crystal	symmetry	functional	result
Ca$_{2}$P$_{2}$Zn	P3$_{2}$, #145	ML-r2SCAN+rVV10	vibrational Helmholtz energy A$_{vib}$ at 50 K 36.1 meV/atom
Ac$_{2}$La$_{2}$MoO$_{10}$Te	P1, #1	ML-r2SCAN+U	net magnetization 0.010 T
GaIn$_{4}$Pt$_{7}$Re$_{2}$Zn$_{2}$	P2/m, #10	ML-DFT (r2SCAN)	DOS at the Fermi level 0.363 per eV per atom
F-43m GaAs(110) on P4/nmm Bi2OS2(001)	-	ML-r2SCAN+rVV10 with HSE06 band edges	conduction band offset (film relative to the substrate) 1.08 eV
CaLaN$_{2}$Rh$_{2}$	P$\bar{4}$m2, #115	ML-DFT (r2SCAN)	average interband contribution to Im(ε) in the 800–2500 nm range 18.2
PdPtZn	Cmcm, #63	ML-DFT (r2SCAN)	imaginary part of the interband dielectric function at 1 eV 24.1
INTe	R3m, #160	ML-HSE06+D3, of the electrons alone, at long wavelengths	optical index n 2.86
AsBiMg$_{28}$TiZr	P$\bar{6}$m2, #187	ML-DFT (r2SCAN)	σ$_{abs}$/V for a small spherical nanoparticle in water at λ = 400–700 nm 9.8 μm²/μm³
Br$_{6}$OSr$_{4}$	P6$_{3}$mc, #186	ML-hybrid DFT (HSE06)	reflectance in the transparent region below the gap 0.083
In$_{2}$Sr	Imma, #74	ML-DFT (r2SCAN)	σ$_{abs}$/V for a small spherical nanoparticle in water at λ = 400–700 nm 11.7 μm²/μm³
Pd$_{4}$S	P$\bar{4}$2$_{1}$c, #114	ML-DFT (r2SCAN)	reflectivity at 550 nm 48.0 %
Sr2I2O7	Cmc21	ML-r2SCAN shifted to the HSE06 gap	n at 589 nm 1.96